Values estimated by a neural network for materials that may not exist (not first-principles results):

Compound & Method & Remark & Reversible work of separation per unit interface area [J/m2] \\
\hline
bilayer Nb2PtSe6 & ML-r2SCAN+rVV10 & this method failed a lab check & 0.354 \\
bilayer LuSe3 & ML-r2SCAN+rVV10 & this method failed a lab check & 0.385 \\
bilayer Mn(OH)$_2$ & ML-r2SCAN+rVV10 & this method failed a lab check & 0.568 \\
bilayer CuC2NH2Br & ML-r2SCAN+rVV10 & this method failed a lab check & 0.269 \\
bilayer GeIrTe4 & ML-r2SCAN+rVV10 & this method failed a lab check & 0.530 \\
bilayer YO(OH) & ML-r2SCAN+rVV10 & this method failed a lab check & 0.671 \\
bilayer TlSiTe$_3$ & ML-r2SCAN+rVV10 & this method failed a lab check & 0.307 \\
bilayer As2O3 & ML-r2SCAN+rVV10 & this method failed a lab check & 0.285 \\
bilayer TaFeTe3 & ML-r2SCAN+rVV10 & this method failed a lab check & 0.334 \\
bilayer GaSnTe & ML-r2SCAN+rVV10 & this method failed a lab check & 0.243 \\
bilayer CdBr2 & ML-r2SCAN+rVV10 & this method failed a lab check & 0.185 \\
bilayer ZnAlTe4 & ML-r2SCAN+rVV10 & this method failed a lab check & 0.307 \\
bilayer HfSnBr & ML-r2SCAN+rVV10 & this method failed a lab check & 0.305 \\
bilayer CuTe$_2$Br & ML-r2SCAN+rVV10 & this method failed a lab check & 0.314 \\
bilayer PdSeO$_3$ & ML-r2SCAN+rVV10 & this method failed a lab check & 0.408 \\
bilayer CuCl(OH) & ML-r2SCAN+rVV10 & this method failed a lab check & 0.449 \\
bilayer GeTeS & ML-r2SCAN+rVV10 & this method failed a lab check & 0.265 \\
bilayer ZrNI & ML-r2SCAN+rVV10 & this method failed a lab check & 0.261 \\
bilayer SnCAsF3O3 & ML-r2SCAN+rVV10 & this method failed a lab check & 0.264 \\
bilayer SnAs$_2$ & ML-r2SCAN+rVV10 & this method failed a lab check & 0.350 \\
bilayer TaSe$_2$Br$_2$ & ML-r2SCAN+rVV10 & this method failed a lab check & 0.231 \\
bilayer LiSbO$_2$ & ML-r2SCAN+rVV10 & this method failed a lab check & 0.275 \\
bilayer TaOsSe$_4$ & ML-r2SCAN+rVV10 & this method failed a lab check & 0.356 \\
bilayer LiW$_2$O$_2$Br$_6$ & ML-r2SCAN+rVV10 & this method failed a lab check & 0.243 \\